formula & symmetry & case & theory & remark & (1+/0) CTL below the CBM [eV] \\
\hline
Tl$_{7}$CsTe$_{2}$Se$_{10}$ & P-1 & $\mathrm{Cl_{Se}}$ defect & ML-r2SCAN+rVV10 with HSE06 band edges & further charges may be stable & 0.47 \\
GeSi$_{2}$O$_{6}$ & C2/c & $\mathrm{Sb_{Ge}}$ defect & ML-r2SCAN with HSE06 band edges & further charges may be stable & 3.24 \\